YNaTe₂ (No. 227) / ML-HSE / n 2.53
amorphous Sb₀.₀₈Te₀.₃₅Se₀.₅₇ / ML-r2SCAN+rVV10 (remark: a learned potential made the glass) / ⟨CN⟩ 2.2
In₃Y₇O₂ (No. 139) / ML-r²SCAN / C13 45 GPa
SnMgTe (No. 61) / ML-r2SCAN+rVV10 / estimated minimum vertical gap between the valence and conduction bands 0.95 eV
Y2In3Ga6 (P4mm) / ML-r²SCAN / real part ε1 of the complex permittivity for 633 nm light -11.8
WCuO₄ (No. 15), interstitial W / ML-r2SCAN with HSE06 band edges (remark: further charges may be stable) / (0/+) CTL below the CBM 0.75 eV
CdNb2O6 (P21/c) / ML-r²SCAN / bulk modulus −V(∂P/∂V) 122 GPa
InRhFeSc (No. 216) / ML-r²SCAN / imaginary part of the dielectric function at 633 nm 15.7
CrOI (No. 59) / ML-r2SCAN+U+rVV10 and HSE06 / integrated intensity of the strongest infrared absorption band 976 km/mol
C₇H₃ClN₄ (No. 14) / ML-r²SCAN / r2SCAN band gap without spin-orbit coupling 3.01 eV
MgRhTi₂ (No. 139) / ML-r²SCAN / net magnetization 0.001 μB per atom
Y4GeTeS2 (I-4m2) / ML-r²SCAN / universal anisotropy 0.66